Estimates for ideal, clean interfaces

## Ag(111) on V-terminated V3Si(001)
estimated r²SCAN+rVV10 results
remark: this method has passed no lab check, and failed one on pairs that react
W_sep: 2.3 J m-2

## MgF2(110)/SrGa2Te4(110) stack
estimated r²SCAN+rVV10 results
W_sep: 0.6 J m-2

## Fm-3m Th(100) on I4/mmm Pa(110)
estimated r²SCAN+rVV10 results
W_sep: 2.5 J m-2

## Cu3VS4(110)/La2Hf2O7(110) stack
estimated r²SCAN+rVV10 results
W_sep: 0.8 J m-2

## TaB2(0001)/FePt(001) stack
estimated r²SCAN+rVV10 results
W_sep: 6.2 J m-2

## Fm-3m Pt(110) on Cmcm LaRh(111)
estimated r²SCAN+rVV10 results
W_sep: 4.3 J m-2

## Pm-3m TbMg(110) on Pm-3n Nb3Ge(100)
estimated r²SCAN+rVV10 results
W_sep: 2.8 J m-2

## P6/mmm YSi2(11-20) on Pm-3m LuPd(100)
estimated r²SCAN+rVV10 results
W_sep: 2.5 J m-2